# Values estimated by a neural network for materials that may not exist (not simulated directly)

compound; space group; system; theory; me* [mₑ]
Hf2Na4S3Se3; Cmcm; -; ML-r2SCAN+rVV10; 0.8
K3ScP2; Ibam; -; ML-r2SCAN+rVV10; 0.7
francium rubidium copper antimonide Fr10RbCu2Sb5; Pnnm; -; ML-r2SCAN+rVV10; 0.3
strontium titanium oxide SrTi2O5; I41/a; -; ML-r²SCAN; 1.8
thallium calcium niobium oxide TlCa2NbO6; P21/c; -; ML-r²SCAN; 0.8
O8SSb2U; C2/m; -; ML-r²SCAN; 20
barium nickel zirconium oxide Ba2NiZrO5; Cmc21; -; ML-r2SCAN+rVV10; 2.1
sodium aluminum antimonide Na3AlSb2; Ibam; -; ML-r²SCAN; 0.5
lithium gold bromide Li5AuBr4; I4/mmm; -; ML-r2SCAN+rVV10; 0.4
LiInSiO4; P-1; -; ML-r²SCAN; 0.5
cobalt gallium aluminum oxide CoGaAlO4; P41; -; ML-r2SCAN+U; 0.4
Mg2CdF6; Pbcn; carriers: electrons; ML-HSE06 without spin-orbit coupling, over all directions; 0.5